{"compound": "a-Fe46La35Si19 (at.%)", "method": "ML-DFT-r2SCAN", "remark": "a learned potential made the glass; the modulus is about 15% above a fully relaxed glass's", "Young's modulus [GPa]": 55}
{"compound": "Sn2VO4", "space_group": "Fdd2, orthorhombic", "method": "ML-DFT-HSE06", "predicted band gap [eV]": 1.67}